Machine-learning estimates, not calculations

At the ML-r²SCAN+rVV10 level, the cubic DyH2 (110)/cubic ScAl3 (110) interface shows a work of separation W_sep of 1.58 J/m².

According to ML-r²SCAN+rVV10, the cubic Co2FeAl (111)/monoclinic YTaO4 (010) interface (remark: this method failed a lab check: work of separation) has a work of separation W_sep of 1.36 J/m².

At the ML-r²SCAN+rVV10 level, the orthorhombic ZrSi2 (010)/tetragonal Mo2N (100) interface shows a work of separation W_sep of 3.35 J/m².

At the ML-r²SCAN+rVV10 level, Pt(111) on In2O3(110) (bixbyite structure) (remark: this method failed a lab check: a work of adhesion's change between two substrates) shows a work of separation W_sep of 1.62 J/m².

At the ML-r²SCAN+rVV10 level, Ce (001) on a N-terminated MoN (11−20) substrate (remark: this method has passed no lab check, and failed one on pairs that react) shows a work of separation W_sep of 3.46 J/m².

According to ML-r²SCAN+rVV10, R-3m Ti8C5(0001) on Pnma TcP3(100) (remark: this method failed a lab check: work of separation) has a work of separation W_sep of 5 J/m².

According to ML-r²SCAN+rVV10, the cubic MgPd (111)/hexagonal Hf5Ge3 (0001) interface has a work of separation W_sep of 3.85 J/m².

According to ML-r²SCAN+rVV10, the rhombohedral Pd20Te7 (01-12)/cubic Ir (100) interface has a work of separation W_sep of 3.51 J/m².

According to ML-r²SCAN+rVV10, the cubic PbS (111)/trigonal CaMg2As2 (0001) interface has a work of separation W_sep of 0.86 J/m².

At the ML-r²SCAN+rVV10 level, the cubic Rh2P (111)/orthorhombic Sr2PdO3 (101) interface (remark: this method failed a lab check: work of separation) shows a work of separation W_sep of 1.15 J/m².

According to ML-r²SCAN+rVV10, the hexagonal Ta2GaC (0001)/tetragonal YSi2 (001) interface has a work of separation W_sep of 4.27 J/m².

At the ML-r²SCAN+rVV10 level, the cubic Cu (111)/cubic ScN (100) interface (remark: this method failed a lab check: work of separation) shows a work of separation W_sep of 1.59 J/m².

According to ML-r²SCAN+rVV10, Sc (0001) on a RuB2 (110) substrate (remark: this method has passed no lab check, and failed one on pairs that react) has a work of separation W_sep of 4.77 J/m².

According to ML-r²SCAN+rVV10, I-42d CuBS2(101) on Fm-3m K2S(110) has a work of separation W_sep of 0.86 J/m².

At the ML-r²SCAN+rVV10 level, the monoclinic SrBiO3 (10-1)/tetragonal AgInSe2 (110) interface shows a work of separation W_sep of 1 J/m².

According to ML-r²SCAN+rVV10, the cubic Co2MnSn (111)/cubic CoSi (111) interface has a work of separation W_sep of 4.46 J/m².

At the ML-r²SCAN+rVV10 level, the hexagonal GaS (0001)/cubic MgS (100) interface shows a work of separation W_sep of 0.26 J/m².

According to ML-r²SCAN+rVV10, the cubic TbMg (100)/cubic NiO (100) interface (remark: this method failed a lab check: work of separation) has a work of separation W_sep of 2.14 J/m².

At the ML-r²SCAN+rVV10 level, Y (0001) on a WB (112) substrate (remark: this method has passed no lab check, and failed one on pairs that react) shows a work of separation W_sep of 3.69 J/m².

At the ML-r²SCAN+rVV10 level, the tetragonal Gd2BiO2 (001)/cubic CaSe (100) interface (remark: this method failed a lab check: work of separation) shows a work of separation W_sep of 0.76 J/m².

At the ML-r²SCAN+rVV10 level, the cubic SrCl2 (111)/rhombohedral Ba2BiSbO6 (01-12) interface shows a work of separation W_sep of 0.51 J/m².

According to ML-r²SCAN+rVV10, the tetragonal OsAl2 (110)/hexagonal SrAgP (10-10) interface has a work of separation W_sep of 1.4 J/m².

According to ML-r²SCAN+rVV10, P-3m1 TiTe2(0001) on P63/mmc BN(0001) (remark: this method failed a lab check: work of separation) has a work of separation W_sep of 0.33 J/m².

According to ML-r²SCAN+rVV10, I4/m Ti4O5(001) on Fm-3m VN(100) has a work of separation W_sep of 2.8 J/m².

At the ML-r²SCAN+rVV10 level, the hexagonal NiAs (10-11)/TiSi2 (001) [Cmcm] interface shows a work of separation W_sep of 2.75 J/m².

At the ML-r²SCAN+rVV10 level, P6222 NbGe2(10-10) on I4/mcm Co2B(101) shows a work of separation W_sep of 3.68 J/m².

At the ML-r²SCAN+rVV10 level, P63/mcm Zr5Si3(0001) on P6/mmm NbAu2(10-10) shows a work of separation W_sep of 3.86 J/m².

According to ML-r²SCAN+rVV10, the cubic MgAg (111)/monoclinic Te2O5 (100) interface (remark: this method failed a lab check: work of separation) has a work of separation W_sep of 3.61 J/m².

At the ML-r²SCAN+rVV10 level, the cubic GeTe (100)/cubic KZnF3 (100) interface shows a work of separation W_sep of 0.54 J/m².

According to ML-r²SCAN+rVV10, P63/mmc Ti3Al(0001) on Fm-3m CsF(100) (remark: this method failed a lab check: work of separation) has a work of separation W_sep of 0.8 J/m².

According to ML-r²SCAN+rVV10, R-3m CuRhO2(10-11) on F-43m TiPtGe(100) has a work of separation W_sep of 3.48 J/m².

According to ML-r²SCAN+rVV10, the orthorhombic Sb2Se3 (100)/cubic K2Te (110) interface has a work of separation W_sep of 0.34 J/m².